Every entry in this file is a machine-learned estimate of what the listed functional would return, not a calculated or measured result. Some random noise has been added.

Modelling an extra Zn atom between lattice sites and a single Sc atom replacing Hf in adjacent positions in the HfSiO4 lattice (remark: all defects neutral) with ML-predicted HSE06, one finds that the binding energy is 6.11 eV.
We consider the vacancy-dopant cluster GeMg3V in silicon (remark: all defects neutral), for which the ML-predicted HSE06 cumulative binding energy is 5.8 eV.
For the first-neighbour pair formed by Ba at a site normally held by Ge and one Pt atom in an interstitial position in Ge (remark: all defects neutral), ML-predicted HSE06 gives the defect-defect binding energy as about 2.2 eV.
We consider Ir(111) on Pt-ended delafossite-type PtCoO2(0001) with S at an areal density of 2.1 nm^-2 between them (remark: this method has passed no lab check, and failed one on pairs that react), for which the ML-predicted r2SCAN+rVV10 relaxed work of separation is 4.2 J/m2.
Applied to As at a site normally held by Si at the boundary between Si(110) and a film of NbH2 (remark: an idealized interface), ML-predicted r2SCAN gives the segregation energy (dopant energy at the best interface site minus that inside the semiconductor) as -0.95 eV.
ML-predicted r2SCAN | the Pd_i defect sitting between the Mg (hcp) film and the Si(110) surface (remark: an idealized interface) | segregation energy (energy change on moving the dopant from inside the semiconductor to its most stable interface site) | -2.53 eV
